Formula	Space group	Case	Method	Remark	Result
orthorhombic BeLaB3O7	Cmme	calculated at 300 K	ML-r²SCAN	-	isotopically pure lattice thermal conductivity 13 W/(m K)
Cd(0001) on NaTaO3(001) (orthorhombic perovskite structure)	-	-	ML-r2SCAN+rVV10	this method failed a lab check	work of separation 0.5 J/m²
monoclinic RhPt2Co4Ti2Mg3	Cm	one magnesium and one titanium atom with their lattice sites swapped, charge: 0	ML-r²SCAN	-	energy to exchange two nearby atoms -0.1 eV
triclinic Al2YSr4HN5Cl3 (01-1) surface	P1	from the bulk band edges	ML-r²SCAN	-	ionization energy 3.6 eV